Surrogate-model predictions

## B4 ZnO, Nb_Zn-Re_Zn complex
ML-predicted HSE06 results
charge-conserving binding energy for Nb_Zn(+2) + Re_Zn(+1) → Nb_Zn–Re_Zn(+3): -0.61 eV

## 4H-SiC, nearest-neighbour pair of Mg at a site normally held by Si and one Al atom in place of a host C atom
surrogate HSE06 results
energy released by the reaction Al_C(+1) + Mg_Si(-1) → Al_C–Mg_Si(0): 2.21 eV

## molybdenite (MoS2) [P63/mmc], substitutional W on the Mo site immediately neighbouring one Be atom in place of a host Mo atom
surrogate HSE06 results
neutral binding energy: -0.03 eV

## CuAu-I ordered InGaAs2 [P-4m2], Ti_Ga substitutional defect and K occupying one Ga site on neighbouring sites, an ordered alloy
ML-predicted HSE06 results
binding energy for K_Ga(-2) + Ti_Ga(+1) → K_Ga–Ti_Ga(-1): 0.6 eV

## α-Al2O3, Sc_Al substitution beside N substituting for O
ML-HSE06 results
binding energy at E_F = the valence band's top: 0.35 eV

## hafnon, HfSiO4, Sb on Hf's site next to Sr on Hf's site
ML-estimated HSE06 results
binding energy at E_F = the valence band's top: -0.32 eV

## α-GaN, S-on-N substitution next to substitutional Re on the Ga site
ML-estimated HSE06 results
pair binding energy at total charge 0: 0.99 eV

## monoclinic Ga2O3, nearest-neighbor pair of a nitrogen atom at an interstitial site and molybdenum in place of one gallium atom
ML-estimated HSE06 results
charge-conserving binding energy for Mo_Ga(+1) + N_i(+1) → Mo_Ga–N_i(+2): 0.46 eV

## SiGe, ordered as zinc blende (the real alloy is random), nearest-neighbour pair of Be occupying one Si site and O at an interstitial site
surrogate HSE06 results
binding energy at E_F = the conduction band's bottom: 0.22 eV

## monoclinic ZrO2, In at a site normally held by Zr and one Li atom in an interstitial position side by side
ML-HSE06 results
complex binding energy for total charge +1: 0.26 eV

## monoclinic HfO2, nearest-neighbour pair of a single Cu interstitial and the Ti-on-Hf substitution
ML-HSE06 results
complex binding energy for total charge +1: 0.41 eV

## wurtzite AlN, nearest-neighbour pair of B occupying one Al site and Mn occupying one Al site
ML-HSE06 results
binding energy (positive if they attract) (B_Al(0) + Mn_Al(+2) → B_Al–Mn_Al(+2)): 0.45 eV

## α-quartz SiO2 [P3221], Ag occupying one Si site paired with C on the O sublattice at nearest-neighbour distance
ML-HSE06 results
energy gain upon Ag_Si(0) + C_O(+2) → Ag_Si–C_O(+2): 8.08 eV

## cubic GaP, Al on Ga's site next to interstitial K
ML-estimated HSE06 results
pair binding energy for a Fermi level at the valence band's top: 0.05 eV

## diamond cubic Si [Fd-3m], nearest-neighbor pair of an extra, interstitial Cr atom and substitutional Pd on the Si sublattice
ML-HSE06 results
binding energy (positive if they attract) (Fermi level at the valence band's top): 0.45 eV

## zinc-blende AlAs, Se on As's site next to Sn on Al's site
ML-predicted HSE06 results
binding energy in the neutral charge state: 0.33 eV

## periclase (MgO), interstitial vanadium neighboring interstitial Mn
surrogate HSE06 results
binding energy (positive if they attract) (Mn_i(+2) + vanadium_i(+2) → Mn_i–vanadium_i(+4)): -0.96 eV

## α-SnO [P4/nmm], scandium at a tin site next to a tantalum atom occupying a tin site
ML-predicted HSE06 results
stabilization energy of the pair in Sc_Sn(+1) + Ta_Sn(+1) → Sc_Sn–Ta_Sn(+2): -0.12 eV

## C-type Sc2O3, Al_Sc substitutional defect next to Na at an interstitial site
ML-predicted HSE06 results
binding energy of the complex formed via Al_Sc(0) + Na_i(+1) → Al_Sc–Na_i(+1): 0.43 eV

## rutile GeO2, C at an O site next to Mo in place of one Ge atom
ML-predicted HSE06 results
binding energy evaluated at the valence band's top: -3.19 eV

## zinc-blende InP, Sn on In's site next to Ti on In's site
ML-predicted HSE06 results
equilibrium binding energy at mid-gap: -0.28 eV

## rutile TiO2, complex of P on the O site and an extra, interstitial Fe atom
ML-estimated HSE06 results
binding energy of the pair in charge state -1: 0.29 eV

## zinc-blende ZnTe, Sn at a Zn site next to an extra, interstitial Mn atom
surrogate HSE06 results
binding energy (positive if they attract) (between neutral defects): 0.35 eV

## bulk hexagonal BN, one I atom in place of a host N atom and W at a site normally held by B on neighbouring sites
ML-estimated HSE06 results
association energy for I_N(+2) + W_B(+1) → I_N–W_B(+3): -0.83 eV